crystal & functional & remark & result \\
\hline
In$_{0.875}$Ga$_{0.125}$As/In$_{0.3125}$Al$_{0.6875}$As$_{0.125}$Sb$_{0.875}$, pseudomorphic on InAs(110) & ML-HSE06 + spin-orbit coupling & this method failed a lab check & valence band offset of In$_{0.875}$Ga$_{0.125}$As with respect to In$_{0.3125}$Al$_{0.6875}$As$_{0.125}$Sb$_{0.875}$ -0.40 eV \\
Al$_{0.4375}$Ga$_{0.5625}$As$_{0.4375}$P$_{0.5625}$/Zn$_{0.625}$Mg$_{0.375}$Se, pseudomorphic on GaAs(001) & ML-HSE06 + spin-orbit coupling & this method failed a lab check & valence band offset of Al$_{0.4375}$Ga$_{0.5625}$As$_{0.4375}$P$_{0.5625}$ with respect to Zn$_{0.625}$Mg$_{0.375}$Se 0.85 eV \\
Mg$_{0.125}$Zn$_{0.875}$O/Mg$_{0.1875}$Zn$_{0.8125}$O, pseudomorphic on GaN(0001) & ML-HSE06 + spin-orbit coupling & this method failed a lab check & valence band offset of Mg$_{0.125}$Zn$_{0.875}$O with respect to Mg$_{0.1875}$Zn$_{0.8125}$O 0.06 eV \\
GaAs/Si$_{0.78125}$Ge$_{0.21875}$, pseudomorphic on GaAs(110) & ML-HSE06 + spin-orbit coupling & this method failed a lab check & valence band offset of GaAs with respect to Si$_{0.78125}$Ge$_{0.21875}$ -0.06 eV \\
Zn$_{0.0625}$Mg$_{0.9375}$Se/In$_{0.25}$Al$_{0.5625}$Ga$_{0.1875}$As$_{0.875}$Sb$_{0.125}$, pseudomorphic on In$_{0.375}$Ga$_{0.625}$As(001) & ML-HSE06 + spin-orbit coupling & this method failed a lab check & valence band offset of Zn$_{0.0625}$Mg$_{0.9375}$Se with respect to In$_{0.25}$Al$_{0.5625}$Ga$_{0.1875}$As$_{0.875}$Sb$_{0.125}$ -1.73 eV \\
In$_{0.25}$Ga$_{0.75}$As$_{0.8125}$P$_{0.1875}$/Al$_{0.4375}$Ga$_{0.5625}$As$_{0.8125}$P$_{0.1875}$, pseudomorphic on GaAs(001) & ML-HSE06 + spin-orbit coupling & this method failed a lab check & valence band offset of In$_{0.25}$Ga$_{0.75}$As$_{0.8125}$P$_{0.1875}$ with respect to Al$_{0.4375}$Ga$_{0.5625}$As$_{0.8125}$P$_{0.1875}$ 0.31 eV \\
MgS/Hg$_{0.0625}$Zn$_{0.9375}$Se$_{0.9375}$Te$_{0.0625}$, pseudomorphic on GaAs(001) & ML-HSE06 + spin-orbit coupling & this method failed a lab check & valence band offset of MgS with respect to Hg$_{0.0625}$Zn$_{0.9375}$Se$_{0.9375}$Te$_{0.0625}$ -1.89 eV \\
GaAs$_{0.1875}$Sb$_{0.8125}$/In$_{0.1875}$Al$_{0.3125}$Ga$_{0.5}$Sb, pseudomorphic on GaSb(001) & ML-HSE06 + spin-orbit coupling & this method failed a lab check & valence band offset of GaAs$_{0.1875}$Sb$_{0.8125}$ with respect to In$_{0.1875}$Al$_{0.3125}$Ga$_{0.5}$Sb 0.04 eV \\
In0.3125Ga0.6875As/GaAs0.5625P0.4375 on GaAs(001) & ML-HSE06 + spin-orbit coupling & this method failed a lab check & valence band offset of In$_{0.3125}$Ga$_{0.6875}$As with respect to GaAs$_{0.5625}$P$_{0.4375}$ 0.26 eV \\
In$_{0.6875}$Ga$_{0.3125}$As$_{0.1875}$P$_{0.8125}$/In$_{0.25}$Al$_{0.375}$Ga$_{0.375}$As, pseudomorphic on InP(001) & ML-HSE06 + spin-orbit coupling & this method failed a lab check & valence band offset of In$_{0.6875}$Ga$_{0.3125}$As$_{0.1875}$P$_{0.8125}$ with respect to In$_{0.25}$Al$_{0.375}$Ga$_{0.375}$As -0.15 eV \\
In0.5Ga0.5As/GaAs on InAs(001) & ML-HSE06 + spin-orbit coupling & this method failed a lab check & valence band offset of In$_{0.5}$Ga$_{0.5}$As with respect to GaAs -0.17 eV \\
In0.6875Al0.3125As0.375Sb0.625/AlAs0.25Sb0.75 on GaSb(001) & ML-HSE06 + spin-orbit coupling & this method failed a lab check & valence band offset of In$_{0.6875}$Al$_{0.3125}$As$_{0.375}$Sb$_{0.625}$ with respect to AlAs$_{0.25}$Sb$_{0.75}$ 0.30 eV \\
In$_{0.9375}$Ga$_{0.0625}$As$_{0.9375}$Sb$_{0.0625}$/AlAs, pseudomorphic on InAs(001) & ML-HSE06 + spin-orbit coupling & this method failed a lab check & valence band offset of In$_{0.9375}$Ga$_{0.0625}$As$_{0.9375}$Sb$_{0.0625}$ with respect to AlAs 0.27 eV \\
InAs/GaAs on InP(001) & ML-HSE06 + spin-orbit coupling & this method failed a lab check & valence band offset of InAs with respect to GaAs -0.01 eV \\
GaN/In$_{0.3125}$Al$_{0.25}$Ga$_{0.4375}$N, pseudomorphic on GaN(0001) & ML-HSE06 + spin-orbit coupling & this method failed a lab check & valence band offset of GaN with respect to In$_{0.3125}$Al$_{0.25}$Ga$_{0.4375}$N -0.17 eV \\
GaAs/Al$_{0.125}$Ga$_{0.875}$As$_{0.75}$Sb$_{0.25}$, pseudomorphic on GaAs(001) & ML-HSE06 + spin-orbit coupling & this method failed a lab check & valence band offset of GaAs with respect to Al$_{0.125}$Ga$_{0.875}$As$_{0.75}$Sb$_{0.25}$ -0.32 eV \\